Rough figures, taken from calculations and perturbed at random.

When the lithium-fluorine pair (Li_Ga–F_i) in GaN (gallium nitride) (remark: Li_Ga–F_i(0) can rearrange into a lower defect; Li_Ga–F_i can rearrange into a lower defect; F_i can rearrange into a lower defect) is treated with approximate DFT-HSE06, the binding energy of the complex (isolated defects minus complex) for neutral defects is 2.25 eV.
Q: What is the approximate DFT-HSE06 binding energy of the complex (isolated defects minus complex) for neutral defects for the carbon-zinc pair (C_O–Zn_Ga) in monoclinic gallium(III) oxide? A: about 1.94 eV.
For reference, the approximate DFT-HSE06 binding energy of the complex (isolated defects minus complex) for neutral defects for the silicon-silicon pair (Si_Ga–Si_Ga) in CuAu-type In0.5Ga0.5As (chemically ordered alloy) (remark: Si_Ga–Si_Ga(+2) can rearrange into a lower defect) is 0.6 eV.
For reference, the approximate DFT-HSE06 binding energy of the complex (isolated defects minus complex) for neutral defects for the hafnium-hydrogen pair (Hf_Zr–H_i) in monoclinic zirconium dioxide (P2_1/c) is about 0.1 eV.
Method: approximate DFT-HSE06; property: binding energy of the complex (isolated defects minus complex) for neutral defects; structure: the arsenic-vacancy pair (As_Si–V_Si) in 4H-silicon carbide (remark: As_Si–v_Si(0) can rearrange into a lower defect; As_Si–v_Si can rearrange into a lower defect; v_Si can rearrange into a lower defect); value: about 2.67 eV.
With approximate DFT-HSE06, the binding energy of the complex (isolated defects minus complex) for neutral defects for the fluorine-fluorine pair (F_O–F_O) in wurtzite beryllium oxide (P6_3mc) is about 1.96 eV.
The binding energy of the complex (isolated defects minus complex) for neutral defects that approximate DFT-HSE06 assigns to the gallium-lithium pair (Ga_Mg–Li_Mg) in MgO (magnesium oxide) is 6.11 eV.
For the carbon-carbon pair (C_N–C_N) in GaN (gallium nitride), the binding energy of the complex (isolated defects minus complex) for neutral defects expected from approximate DFT-HSE06 is -0.55 eV.
According to approximate DFT-HSE06, the binding energy of the complex (isolated defects minus complex) for neutral defects for Cl on O's site next to Y on Zr's site in monoclinic ZrO2 (P21/c) equals 4.97 eV.
Within approximate DFT-HSE06, the binding energy of the complex (isolated defects minus complex) for neutral defects for the indium-hydrogen pair (In_Ga–H_i) in GaN (gallium nitride) comes to -0.1 eV.
The approximate DFT-HSE06 binding energy of the complex (isolated defects minus complex) for neutral defects for C on N's site next to Fe on Ga's site in wurtzite GaN (P63mc) is about 0.58 eV.
The approximate DFT-HSE06 result for the binding energy of the complex (isolated defects minus complex) for neutral defects of Al on Zn's site next to F on O's site in wurtzite ZnO (P63mc) is about -0.32 eV.
Property: binding energy of the complex (isolated defects minus complex) for neutral defects; system: a boron–nitrogen divacancy (V_B–V_N) in zinc blende boron nitride (remark: v_N can rearrange into a lower defect); approximate DFT-HSE06 value: 5.2 eV.
System: the aluminum-hydrogen pair (Al_Si–H_i) in 4H-silicon carbide; functional: approximate DFT-HSE06; binding energy of the complex (isolated defects minus complex) for neutral defects: 3.81 eV.
